Estimates for ideal, clean interfaces

ML-estimated r2SCAN+rVV10 run on Fd-3m YRh2(110) on I4/m Ti5Te4(100) finished: work of separation (WoS) = 1.83 J m⁻²
ML-estimated r2SCAN+rVV10 run on orthorhombic perovskite NdScO₃(001) deposited on cubic ZrOS(110) finished: work of separation (WoS) = 2 J m⁻²
ML-estimated r2SCAN+rVV10 run on Ca(001)/Li₂O(111) (remark: this method failed a lab check: a work of adhesion's change between two substrates) finished: interfacial cleavage energy = 0.42 J m⁻²
ML-estimated r2SCAN+rVV10 run on Pnma NiSi(001) on Pnma TiSi(210) finished: work of separation (WoS) = 3.24 J m⁻²
ML-estimated r2SCAN+rVV10 run on tetragonal PrOCl(001) deposited on tetragonal Ba₄As₂O(001) finished: work of separation (WoS) = 0.24 J m⁻²
ML-estimated r2SCAN+rVV10 run on orthorhombic LaYO₃(100) deposited on orthorhombic Ag₂SO₄(011) finished: work of separation (WoS) = 1.37 J m⁻²
ML-estimated r2SCAN+rVV10 run on TiSi₂(010) [Cmcm] deposited on rhombohedral BaSnF₆(101̄0) (remark: this method failed a lab check: work of separation) finished: work of separation (WoS) = 1.9 J m⁻²
ML-estimated r2SCAN+rVV10 run on rhombohedral LaAlO₃(0001) deposited on grossite CaAl₄O₇(100) finished: work of separation (WoS) = 2.02 J m⁻²
ML-estimated r2SCAN+rVV10 run on body-centered cubic W(110) deposited on tetragonal AlGaAs₂(112) [zincblende (110)] (remark: this method failed a lab check: work of separation) finished: work of separation (WoS) = 2.85 J m⁻²
ML-estimated r2SCAN+rVV10 run on P42/mnm RuO2(100) on Pm-3m MgPd(110) finished: work of separation (WoS) = 2.97 J m⁻²
ML-estimated r2SCAN+rVV10 run on L12-ordered CuAu₃(111) deposited on antifluorite K₂Te(111) (remark: this method failed a lab check: work of separation) finished: work of separation (WoS) = 0.57 J m⁻²
ML-estimated r2SCAN+rVV10 run on P-3m1 Sc2C(0001) on P-62m TaN(10-10) finished: work of separation (WoS) = 3.76 J m⁻²